ML-r2SCAN+rVV10 predicts that Fm-3m MgO(100) on P21/m Ir4Si5(001) (remark: this method failed a lab check) has an ideal work of separation (W_sep) of 1.27 J m-2.
ML-r2SCAN predicts that the (11-20) surface plane of hexagonal GaHg2 in P6/mmm has an electron work function of 4.15 eV.
ML-r2SCAN+rVV10 predicts that amorphous Hf0.88Ba0.12O1.414N0.31 (remark: a learned potential made the glass) has a mass density of 8.99 g cm⁻³.
ML-HSE06 predicts that Rb2TlVBr6 in Fm-3m has an estimated E_g of 2.17 eV.
ML-r2SCAN with HSE06 band edges predicts that a film of LaC2 on GaAs(110) (remark: this method failed a lab check) has an n-type Schottky barrier height of 0.48 eV.
ML-r2SCAN+rVV10 predicts that Cs2Rb2Ca2SnP4 in Cm has an electron effective mass of 0.38 mₑ.
ML-r2SCAN+rVV10 gives Sc(0001)/Al2O3(0001) (corundum structure) (remark: this method failed a lab check) a separation work of 2.04 J m-2.
ML-r2SCAN predicts that the (010) surface plane of orthorhombic ordered Al0.25Ga0.75N in Pmm2 has a valence band maximum below the vacuum level of 5.91 eV.
ML-r2SCAN+rVV10 gives a dilute La solute in Sb in R-3m an impurity solution energy relative to its pure element of -1.26 eV.
ML-r2SCAN predicts that the (221) surface plane of cubic Fe2TiAg in Fm-3m has a surface energy γ of 1.74 J m-2.
ML-HSE06 gives Sb vacancy in Sr2MgSb2 in Cmc21 (remark: further charges may be stable) a charge-state transition level (1+/0) referenced to the VBM of 1.30 eV.
ML-r2SCAN+U gives orthorhombic CdCo(VO4)(OLi) in Pnma (remark: without LO-TO splitting) a highest optical phonon frequency at Γ of 912 cm^-1.
ML-r2SCANh gives monoclinic Ca11BaC24 in C2/m a ΔH_f of -0.08 eV/atom.
ML-HSE06 with spin–orbit coupling predicts that GaSb/InAlAs (In fraction 0.5), (001) orientation, at the in-plane lattice constant of InP (remark: this method failed a lab check) has a VBO (GaSb relative to In0.5Al0.5As) of 1.15 eV.
ML-r2SCAN+rVV10 predicts that monoclinic Zn2Al4Cr3Te12 in C2/m has an estimated E_g of 0.00 eV.
an ML model of the study of adsorption in HSE06 (starting from r2SCAN's structures) predicts that the (132) surface plane of orthorhombic La2PtAu3 in Pmm2 has an OH adsorption energy (HSE06) of -1.39 eV.
ML-r2SCAN with HSE06 band edges gives a Li atom occupying a Zn lattice site in monoclinic ordered Mg0.75Zn0.25O in Cm (remark: further charges may be stable) a charge-state transition level (0/1−) referenced to the VBM of 1.54 eV.
ML-r2SCAN+rVV10 predicts that I4/m Ti4O5(001) on Fm-3m Tl2PtCl6(111) (remark: this method failed a lab check) has an ideal work of separation (W_sep) of 1.54 J m-2.
ML-r2SCAN gives cubic CaLaMgIn in F-43m a plasma energy ħω_p of 2.61 eV.
ML-r2SCAN+rVV10 predicts that amorphous Ni72Bi28 oxide (remark: a learned potential made the glass) has a formation energy relative to the pure elements of -1.33 eV/atom.
ML-r2SCAN+rVV10 gives amorphous 85.1HfO2·6.4Al2O3·8.5SrO (remark: a learned potential made the glass) a Young's modulus of 139 GPa.
ML-r2SCAN predicts that monoclinic Ca4Ti2Te2As2O17 in P21/c has an electron effective mass of 3.3 mₑ.
an ML model of the study of a defect (r2SCAN+rVV10, against HSE06's band edges) predicts that Se in an interstitial position in monoclinic Cu2HgSiTe3Ga in Cm (remark: further charges may be stable) has a ΔE_f of the defect at midgap under optimal growth conditions for its formation of 2.15 eV.
ML-r2SCAN gives the gold–nickel anti-site defect pair in orthorhombic SrNiAu4 in Pmma (charge: 0) an energy required to interchange two atoms on nearby lattice sites of 0.27 eV.